# Predictions of a model fitted to DFT for known or invented materials (not calculations)

formula	space group	theory	remark	result
MgPdO3	R-3	ML-r2SCAN+U, with HSE06's ε∞	-	static dielectric constant 10
InPSb (31.25% Sb)–In0.25Al0.625Ga0.125As0.375Sb0.625 heterointerface, (001) orientation, at the in-plane lattice constant of GaSb	-	ML-HSE06 + SOC	this method failed a lab check	hole barrier from the first layer into the second -0.1 eV